Machine-learning estimates, not calculations

orthorhombic ScGe<sub>2</sub> (010) with a cubic Ir (110) overlayer; surrogate r2SCAN+rVV10; work of separation per unit area: 5.12 J m-2
tetragonal VNi<sub>3</sub> (001) with a tetragonal MnPd (110) overlayer; surrogate r2SCAN+rVV10; work of separation per unit area: 4.14 J m-2
orthorhombic SiSe<sub>2</sub> (010) with a tetragonal TlInSe<sub>2</sub> (211) overlayer; surrogate r2SCAN+rVV10; work of separation per unit area: 0.22 J m-2
hexagonal PtSb (10-10) with an orthorhombic V<sub>3</sub>B<sub>4</sub> (001) overlayer; surrogate r2SCAN+rVV10; work of separation per unit area: 2.85 J m-2
cubic CrN (100) with a cubic ScSb (100) overlayer; surrogate r2SCAN+rVV10 (remark: this method failed a lab check: work of separation); work of separation per unit area: 1.31 J m-2
LaAlO<sub>3</sub> (11−20)–Pt (111) interface; surrogate r2SCAN+rVV10 (remark: this method failed a lab check: a work of adhesion's change between two substrates); interface separation energy: 1.29 J m-2
I-42d AgGaTe2(110) on Fm-3m Mg2Si(110); surrogate r2SCAN+rVV10; work of separation per unit area: 1.37 J m-2
trigonal CaMg<sub>2</sub>N<sub>2</sub> (0001) with a hexagonal NbB<sub>2</sub> (10-11) overlayer; surrogate r2SCAN+rVV10 (remark: this method failed a lab check: work of separation); work of separation per unit area: 1.38 J m-2
orthorhombic Sb<sub>2</sub>S<sub>3</sub> (100) with a cubic LuMg (100) overlayer; surrogate r2SCAN+rVV10 (remark: this method failed a lab check: work of separation); work of separation per unit area: 4.27 J m-2
orthorhombic Cu<sub>2</sub>CdSiSe<sub>4</sub> (010) with a hexagonal Li<sub>3</sub>N (11-20) overlayer; surrogate r2SCAN+rVV10; work of separation per unit area: 1.4 J m-2
cubic Fe<sub>3</sub>Si (100) with a cubic PrH<sub>2</sub> (110) overlayer; surrogate r2SCAN+rVV10; work of separation per unit area: 2.5 J m-2
orthorhombic ZrGe (110) with a cubic Pd (111) overlayer; surrogate r2SCAN+rVV10; work of separation per unit area: 3.63 J m-2